About these data: all values are estimated by a machine-learned model of the named method and are neither calculated nor measured. Some random noise has been added.

Next is an extra Ag atom between lattice sites at the boundary between Si(001) and a film of amorphous Sn0.6Zn0.4O1.6 (remark: an idealized interface; a learned potential made the glass), where estimated r2SCAN puts the segregation energy per atom (most stable interface position minus a position inside the semiconductor) at -1.48 eV.
In estimated r2SCAN, the film-substrate work of separation (including relaxation, with the impurity remaining on the surface where it is more stable) associated with the In(101)/Ta-ended ε-Fe2N-type Ta2N(0001) stack with a sheet density of 9.1e14 B atoms per cm² between the layers (remark: not checked against measurements) is 2.2 J/m².
Property: neutral-pair binding energy; system: the product of a single Hf interstitial falling into an empty C lattice site in SiC (F-43m); estimated HSE06 value: 3.7 eV.
As for B at a site normally held by Si next to Au substituting for Ge in SiGe, ordered as zinc blende (the real alloy is random), the pair dissociation energy (energy needed to split the neutral pair into isolated neutral defects) with estimated HSE06 comes out at about 0.37 eV.
For Zn substituting for Si located at the Si(111)/LaIr5 (relaxed from COD 1523280) boundary (remark: an idealized interface), the segregation energy (dopant energy at the best interface site minus that inside the semiconductor) at the estimated r2SCAN level of theory is -2.4 eV.
Using estimated HSE06, we find that the pairwise binding energy for a single Ta adatom directly beside the Si-on-Mo substitution in monolayer MoTe2 (remark: all defects neutral) is 3.0 eV.
What does estimated r2SCAN give for the segregation energy (best interface site versus semiconductor bulk, negative values favour pile-up) of interstitial Fe located at the SiGe(110)/ScGa boundary (remark: an idealized interface)? about -2.7 eV.
The predicted impurity-modified work of separation for SrF2(111) (fluorite structure) covered first with an amount of Cl equivalent to 2/3 ML and then with Ta(110) (remark: not checked against measurements), using estimated r2SCAN, is 0.2 J/m².
The predicted dopant segregation energy for substitutional C on the Si site at the interface of SiGe(001) with an overlayer of GdSi (FeB type) (remark: an idealized interface), using estimated r2SCAN, is about -2.5 eV.
We consider monolayer WS2 containing the Se-on-S substitution and Sb occupying one W site as nearest neighbours, for which the estimated HSE06 pair stabilization energy (energy saved by combining two neutral defects into a neutral complex) is about 0.6 eV.
